Rough figures, taken from calculations and perturbed at random.

For the transition level above valence band (0/-1) of B on Al's site next to Mg on Al's site in wurtzite AlN (P63mc), approximate HSE06 yields 1.25 eV.
The approximate r2SCAN transition level above valence band (0/-1) for a complex of a S-for-As substitution and an As monovacancy in cubic GaAs (remark: the host may rearrange around S_As–v_As(0); S_As–v_As(-1) can rearrange into a lower defect; the host may rearrange around S_As–v_As(-1); S_As–v_As can rearrange into a lower defect) is about 0.90 eV.
Going by approximate r2SCAN, the transition level above valence band (+4/+3) for a complex of a N-for-O substitution and a Si-for-Sc substitution in cubic Sc$_2$O$_3$ should be 0.44 eV.
The approximate PBE0 result for the transition level above valence band (-1/-2) of a complex of a C-for-O substitution and a Ti-for-Al substitution in alpha-Al$_2$O$_3$ (No. 167) is 6.6 eV.
What does approximate r2SCAN give for the transition level above valence band (+2/+1) of a complex of a substitutional Ge atom and a substitutional O atom in cubic diamond (C)? -0.1 eV.
Approximate r2SCAN puts the transition level above valence band (-1/-3) for a complex of a C-for-O substitution and a F-for-O substitution in Hf1 O2 (No. 29) at 5.2 eV.
The predicted transition level above valence band (0/-1) for a N monovacancy in sinoite (Si$_2$N$_2$O) (remark: v_N(0) can rearrange into a lower defect; v_N can rearrange into a lower defect), using approximate PBE0, is about 4.24 eV.
The short answer is that the approximate HSE06 transition level above valence band (-1/-2) for a Ge monovacancy in tetragonal GeO$_2$ (remark: the host may rearrange around v_Ge(-1); v_Ge can rearrange into a lower defect) is 2.32 eV.
Within the approximate r2SCAN approximation, the transition level above valence band (-1/-2) for a complex of a Na-for-Mg substitution and a Na-for-Mg substitution in Mg1 O1 (No. 225) takes the value 0.26 eV.
The approximate r2SCAN transition level above valence band (+4/+2) for a complex of a Li-for-Ga substitution and a P-for-N substitution in wurtzite GaN (No. 186) (remark: Li_Ga–P_N(+4) can rearrange into a lower defect; Li_Ga–P_N(+4) has rearranged away from the named sites; Li_Ga–P_N(+2) can rearrange into a lower defect; Li_Ga–P_N can rearrange into a lower defect) is about -1.27 eV.
Approximate HSE06 | a complex of a Si-for-Hf substitution and a Hf monovacancy in Hf1 O4 Zr1 (No. 7, ordered alloy) (remark: the host may rearrange around Si_Hf–v_Hf(-1); Si_Hf–v_Hf(-4) may not be converged) | transition level above valence band (-1/-4) | about 2.22 eV
Our approximate r2SCAN estimate of the transition level above valence band (-2/-3) for Zr on La's site next to a vacancy of La in hexagonal La2O3 (P-3m1) is about 4.4 eV.
